Output of a DFT surrogate for known or invented materials (not first-principles results):

Q: What does ML-DFT-r2SCAN give for AlGaBi₂C₂F₄ (No. 156) (temperature: 300 K)?
A: The phonon thermal conductivity for a grain size of 100 nm is 3.71 W/(m·K).

Task: estimate the ML-DFT-HSE06 result for Li₂ReF₆ (No. 162).
Answer: predicted smallest valence-to-conduction band separation at the same k-point 4.15 eV

Q: What does ML-DFT-r2SCAN give for Mg₇Zn₅ (No. 12)?
A: The magnetic moment is 0.000 μB per atom.

Q: What does ML-DFT-r2SCAN give for molybdenum sesquisulfide (No. 11)?
A: The stiffness coefficient c44 is 71.8 GPa.

Q: What does ML-r²SCAN+rVV10 give for Mn₅H₇ClNO₄PZn (No. 14)?
A: The stiffness coefficient c12 is 37 GPa.

Task: estimate the ML-r²SCAN with spin–orbit coupling result for K₅Ti₂Si₂O₉(PO₄) (No. 2).
Answer: r2SCAN band gap with spin-orbit coupling 3.69 eV

Q: What does ML-DFT-r2SCAN give for Nb₂₀V₁₆MoW₃ (No. 131)?
A: The ε2 at 1.5 eV excluding the intraband (Drude) term is 28.5.

Task: estimate the ML-r²SCAN+U result for the neutral V(Y) defect in YGeO₃ (No. 62) (Y-rich conditions).
Answer: change in total magnetization 0.94 Bohr magnetons